Surrogate-model predictions

diamond-cubic Ge [Fd-3m], complex of substitutional Be on the Ge sublattice and an O interstitial | ML-estimated HSE06 (remark: shallow levels aren't counted) | transition level below conduction band (0/-2) 0.72 eV
zinc-blende ZnSe, Ti on Zn's site next to interstitial Se | ML-HSE06 (remark: shallow levels aren't counted) | transition level above valence band (+1/0) 1.42 eV
ZrSiO4 [I41/amd], substitutional Na on the Si site and a vacant Si site on neighbouring sites | estimated HSE06 | energy lowering upon pairing, Na_Si(-2) + v_Si(-1) → Na_Si–v_Si(-3) 1.3 eV
beta-Ga2O3, C-on-O substitution as a nearest neighbour of the N_O substitutional defect | ML-HSE06 | binding energy with pair and constituents neutral 1.56 eV
baddeleyite (ZrO2), nearest-neighbour configuration of the C_Zr substitutional defect and the Hf-on-Zr substitution | estimated HSE06 | binding energy (attraction positive) for C_Zr(+1) + Hf_Zr(0) → C_Zr–Hf_Zr(+1) 0.04 eV
α-quartz SiO2, C atom at an interstitial site beside a B atom occupying a Si site | ML-predicted HSE06 | binding energy (positive if they attract) (B_Si(-1) + C_i(+1) → B_Si–C_i(0)) 2.82 eV
c-Si, extra Si atom between lattice sites next to an interstitial Ni atom | surrogate HSE06 | binding energy of the complex formed via Ni_i(0) + Si_i(+2) → Ni_i–Si_i(+2) 0.45 eV
θ-Al2O3, substitutional S on the O site immediately neighbouring the W-on-Al substitution | ML-predicted HSE06 | equilibrium binding energy at mid-gap 0.47 eV